{"compound": "Ca2MgMn2O8·2H2O", "space_group": "P-1", "system": "(001) surface", "method": "ML-r²SCAN+U", "ionization energy [eV]": 6.02}
{"compound": "Be3OS2 (010) surface", "space_group": "Cc, #9", "method": "ML-r²SCAN+rVV10", "ionization energy [eV]": 6.61}
{"compound": "Be3MnTe4 (001) surface", "space_group": "P-4m2, #115", "method": "ML-r2SCAN", "ionization energy [eV]": 5.33}
{"compound": "GaAlO3", "space_group": "R-3c", "system": "(10-14) surface", "method": "ML-r2SCAN", "ionization energy [eV]": 7.40}
{"compound": "Sm3YPt4O14 (10-14) surface", "space_group": "R-3m, #166", "method": "ML-r2SCAN", "remark": "4f levels left out", "ionization energy [eV]": 4.91}
{"compound": "Cu3GeP2O10 (101) surface", "space_group": "C2221, #20", "method": "ML-r²SCAN+U+rVV10", "ionization energy [eV]": 7.41}
{"compound": "Y3TiO6 (110) surface", "space_group": "C2/m, #12", "method": "ML-r²SCAN+U+rVV10", "ionization energy [eV]": 2.86}
{"compound": "GaAlTe3", "space_group": "Cc", "system": "(010) surface", "method": "ML-r2SCAN", "ionization energy [eV]": 5.20}
{"compound": "Ba2InSb2F (100) surface", "space_group": "P42/mcm, #132", "method": "ML-r²SCAN+rVV10", "ionization energy [eV]": 3.76}
{"compound": "AlSiCN (11-21) surface", "space_group": "P3m1, #156", "method": "ML-r2SCAN", "ionization energy [eV]": 5.00}
{"compound": "NaSrI2Br (111) surface", "space_group": "Pnma, #62", "method": "ML-r²SCAN+rVV10", "ionization energy [eV]": 6.35}
{"compound": "Sr3Ga2N4 (111) surface", "space_group": "C2/c, #15", "method": "ML-r2SCAN", "ionization energy [eV]": 2.60}